Compound	Functional	Remark	E_form [eV/atom]
a-Ge0.07Sb0.23S0.7	ML-r2SCAN+rVV10	a learned potential made the glass	-0.14
amorphous Ga52H23Si21N4 at 1.643 g/cm³	ML-r2SCAN+rVV10	a learned potential made the glass	0.08